Surrogate-model predictions

1. Ba5MgZr2B4O16 in R-3, No. 148: ML-DD-r2SCANH with spin-orbit coupling estimated band gap Eg 7.28 eV
2. C36H29N3O8 in P1, No. 1: ML-HSE06 hybrid DFT estimated band gap Eg 2.97 eV
3. Ru3IrSb9Li3 in R3, No. 146: ML-G0W0 with spin-orbit coupling estimated band gap Eg 0.48 eV
4. Co5InP in P4/mmm, No. 123: ML-HSE06 hybrid DFT estimated band gap Eg 0.00 eV
5. Y3Mg3GaSO8 in P-1, No. 2: ML-HSE06 hybrid DFT estimated band gap Eg 4.33 eV
6. SrBeRh(BO3)2F in R3: ML-HSE06 hybrid DFT estimated band gap Eg 3.98 eV
7. C11H12O5 in P1: ML-HSE06 hybrid DFT estimated band gap Eg 4.38 eV
8. Sr2ZnWO6 in P212121, No. 19: ML-DD-RSH-CAM with spin-orbit coupling estimated band gap Eg 5.77 eV
9. LiAgSe in Pmn21, No. 31: ML-HSE06 hybrid DFT estimated band gap Eg 1.50 eV
10. Li2Y3AgSe4S2O24 in P-42m, No. 111: ML-GW (G0W0@r2SCAN) estimated band gap Eg 6.04 eV
11. SrTe2 in C2/m, No. 12: ML-HSE06 hybrid DFT estimated band gap Eg 0.73 eV
12. As2PtC4N2O3 in P1: ML-DD-r2SCANH with spin-orbit coupling estimated band gap Eg 3.64 eV